Learned estimates of DFT results for possibly hypothetical materials (not simulated directly).

ML-r2SCAN+rVV10 predicts that ZnInGaGeN₄ in Pmn2₁ has a κL,min of 1.48 W/m·K.